{"formula": "Co7Al3K7O11", "sg": "I4/mmm", "xc": "ML-hybrid DFT (HSE06)", "estimated band gap [eV]": 1.7}
{"formula": "Cu2RbI3", "sg": "Cmcm", "xc": "ML-DD-r2SCANH with spin-orbit coupling", "estimated band gap [eV]": 4.1}
{"formula": "HfAg2TeO6", "sg": "R3", "xc": "ML-hybrid DFT (HSE06)", "estimated band gap [eV]": 2.4}
{"formula": "PaK2Br6", "sg": "P-31m", "xc": "ML-hybrid DFT (HSE06)", "estimated band gap [eV]": 3.3}
{"formula": "Ru2OBr8", "sg": "C2/m", "xc": "ML-DD-RSH-CAM with spin-orbit coupling", "estimated band gap [eV]": 1.3}
{"formula": "SnTi2Al2GeSiO13", "sg": "P3", "xc": "ML-DD-RSH-CAM with spin-orbit coupling", "estimated band gap [eV]": 6.5}
{"formula": "K2Rb4Ce3Ag6Te12", "sg": "P-1", "xc": "ML-hybrid DFT (HSE06)", "estimated band gap [eV]": 0.8}
{"formula": "ZnScNaCs2Sb4", "sg": "Cc", "xc": "ML-hybrid DFT (HSE06)", "estimated band gap [eV]": 1.0}
{"formula": "Ta2Sb3AuS2", "sg": "P21/m", "xc": "ML-hybrid DFT (HSE06)", "estimated band gap [eV]": 0.0}
{"formula": "NaBaSi", "sg": "P6/mmm", "xc": "ML-hybrid DFT (HSE06)", "estimated band gap [eV]": 0.0}
{"formula": "AlSc6BO12", "sg": "R3", "xc": "ML-hybrid DFT (HSE06)", "estimated band gap [eV]": 5.9}
{"formula": "Be2LiCsI4Cl2", "sg": "P1", "xc": "ML-hybrid DFT (HSE06)", "estimated band gap [eV]": 5.3}
{"formula": "Ca4Al4Zn5PdAu6", "sg": "P-4m2", "xc": "ML-hybrid DFT (HSE06)", "estimated band gap [eV]": 0.0}
{"formula": "Ti3SrO4", "sg": "Ccc2", "xc": "ML-hybrid DFT (HSE06)", "estimated band gap [eV]": 0.3}
{"formula": "Ac4Ca3Sr6S9I2O12", "sg": "R3", "xc": "ML-hybrid DFT (HSE06)", "estimated band gap [eV]": 3.1}
{"formula": "C6H12MnO14P2", "sg": "P-1", "xc": "ML-hybrid DFT (HSE06)", "estimated band gap [eV]": 3.7}
{"formula": "Hf2ScNa4N5", "sg": "P21/c", "xc": "ML-hybrid DFT (HSE06)", "estimated band gap [eV]": 2.2}
{"formula": "Co4Na6O9Cl", "sg": "Cm", "xc": "ML-hybrid DFT (HSE06)", "estimated band gap [eV]": 2.1}
{"formula": "PdSmSr2O6", "sg": "I4", "xc": "ML-hybrid DFT (HSE06)", "remark": "4f levels left out", "estimated band gap [eV]": 0.0}
{"formula": "Ga2Al2As3P", "sg": "P42nm", "xc": "ML-hybrid DFT (HSE06)", "estimated band gap [eV]": 1.9}
{"formula": "V3Co3Ga2", "sg": "R3m", "xc": "ML-hybrid DFT (HSE06)", "estimated band gap [eV]": 0.0}
{"formula": "Mg3BaTe4", "sg": "P-43m", "xc": "ML-HSE06+D3", "estimated band gap [eV]": 2.7}
{"formula": "Fe2S3", "sg": "Ima2", "xc": "ML-hybrid DFT (HSE06)", "estimated band gap [eV]": 1.8}
{"formula": "Ba7RbSb3Se3", "sg": "R3", "xc": "ML-hybrid DFT (HSE06)", "estimated band gap [eV]": 1.7}